compound	symmetry	theory	elastic tensor component C12 [GPa]
SrTaIr2Al	I-4m2	ML-DFT-r2SCAN	115
Mn2TiS6	C2/m	ML-r2SCAN+rVV10	16
Be2Zn2SiGeSe8	P2/m	ML-r2SCAN+U	27
Sr10FeBiP18	I-4	ML-r2SCAN+rVV10	30
Nb12PdIn3	Pmmm	ML-DFT-r2SCAN	116
Ba5Mg4Ga	P4/mmm	ML-DFT-r2SCAN	14
MnTa2S6	C2/m	ML-r2SCAN+rVV10	12
Ba2MgS3	Pnma	ML-r2SCAN+rVV10	30
Sr3Mg3Si3As10Rh2	Immm	ML-r2SCAN+rVV10	41
Mg2Pt3Al5	Cmc21	ML-DFT-r2SCAN	92
La6NiNb2	P-62m	ML-r2SCAN+rVV10	35
VIn3	Pmmn	ML-DFT-r2SCAN	43